ML-r2SCAN+rVV10 predicts that C6HF3N4 in P2_12_12_1 has a predicted VBM–CBM gap of 3.77 eV.
ML-r2SCAN meta-GGA gives KLiP2O6 in C2/c a formation energy of -2.46 eV/atom.
ML-r2SCAN+rVV10 with HSE06 band edges gives cubic Mg2Si (111) covered by tetragonal Cu2WS4 (001) a valence-band offset (Cu2WS4 minus Mg2Si) of -1.76 eV.
ML-r2SCAN meta-GGA predicts that Cs2BaTa2O7 in I4/mmm (remark: without LO-TO splitting) has a highest optical phonon frequency at Γ of 744 cm^-1.
ML-r2SCAN meta-GGA gives the (111) surface of barium yttrium oxide (BaY2O4) in Fd-3m a VBM depth below vacuum of 2.42 eV.
ML-r2SCAN with HSE06's shift gives melt-quenched amorphous Ta18.1Ge7.1Ti3.1La2.5O69.3 (remark: a learned potential made the glass; this method failed a lab check) a predicted Tauc gap of 4.64 eV.
ML-r2SCAN meta-GGA predicts that Ta16Bi2SeO in P4/nbm has a modulus of rigidity (G) of 38.1 GPa.
ML-r2SCAN meta-GGA gives SrSc2 (10-14) in R-3m an E_surf of 0.67 J m-2.
ML-r2SCAN meta-GGA gives Ti2NiN in Cmcm a predicted VBM–CBM gap of 0.00 eV.
ML-r2SCAN+rVV10 with HSE06 band edges gives Na on Mg's site in Sc2MgBaTe5 in Cmc21 (in the growth that favours it most) (remark: further charges may be stable) a formation energy with the Fermi level at midgap of 0.25 eV.
ML-r2SCAN+U predicts that the (001) surface of Tm2Si2O7 in C2/m (remark: 4f levels left out) has a VBM depth below vacuum of 6.87 eV.
ML-HSE06 with spin–orbit coupling gives the interface of In0.1875Al0.5625Ga0.25Sb with In0.9375Al0.0625As0.75P0.25 on InP(001) (remark: this method failed a lab check) a valence-band offset (In0.1875Al0.5625Ga0.25Sb minus In0.9375Al0.0625As0.75P0.25) of 0.76 eV.
ML-r2SCAN with HSE06's shift predicts that amorphous Si62B34K4 oxynitride with 7% N (remark: a learned potential made the glass; this method failed a lab check) has a predicted Tauc gap of 6.66 eV.
ML-r2SCAN+rVV10 with HSE06 band edges predicts that cubic Cu3TaSe4 (110) covered by tetragonal Sr3Ti2O7 (001) has a valence-band offset (Sr3Ti2O7 minus Cu3TaSe4) of -0.96 eV.
an ML model of the study of adsorption in HSE06+D4 (starting from r2SCAN's structures) predicts that the (100) surface of barium diselenide (BaSe2) in Pa-3 has a CO adsorption energy (HSE06+D4) of -0.34 eV.
ML-r2SCAN meta-GGA gives Sr4Ta6O19 in I23 a modulus of rigidity (G) of 42.9 GPa.
ML-r2SCAN meta-GGA gives a film of LaPt5 on β-Ga2O3 (001) a γ_int of 0.68 J m-2.
ML-r2SCAN meta-GGA gives SiO2/HfO2 (amorphous, oxide dipole layer with Ca/Zr = 50/50, Ca + Zr dose: 3.6×10¹⁴ atoms/cm²) (remark: a learned potential made the glass; this method failed a lab check; the HfO2 is largely crystalline) a threshold-voltage change (ΔVTH) of -0.494 V.
ML-r2SCAN+U gives Li3RhO4 in Pba2 a formation energy of -1.60 eV/atom.
ML-r2SCAN+rVV10 predicts that La25Bi2Se15N9 in C2/m has a bulk modulus B of 79 GPa.
ML-r2SCAN, quasi-harmonic to first order gives ScSi3 in Imma a r2SCAN-calculated average linear thermal expansivity at T = 300 K of 11.3 ppm/K.
ML-r2SCAN with HSE06 band edges gives a film of WB2 on InP (001) (remark: this method failed a lab check) a Schottky barrier to the conduction band of 0.27 eV.
ML-r2SCAN+rVV10 predicts that a film of cubic LiCl (100) on triclinic HfZrO4 (001) [baddeleyite (001)], coincidence cell 2 (remark: this method failed a lab check) has a work of separation of 1.03 J m-2.
ML-r2SCAN meta-GGA gives ThN5Si3 (101) in Cmcm an OOH adsorption energy (r2SCAN) of 2.23 eV.